Neural-network predictions for real and hypothetical materials

- AuIr20Sn6Ag3Zn2 (Pbam, no. 55): ML-DFT-r2SCAN spectral reflectance R(λ) at 450 nm 57 %
- CdNi4Ta (F-43m, no. 216): ML-DFT-r2SCAN largest atomic magnetic moment 0.18 μ_B
- LiBC (R-3c), at 300 K: ML-DFT-r2SCAN lattice thermal conductivity of a polycrystal with 100 nm grains 43 W/mK
- MgFeSb4O8 (Cm), at 300 K: ML-r²SCAN+U lattice thermal conductivity of a polycrystal with 100 nm grains 1.7 W/mK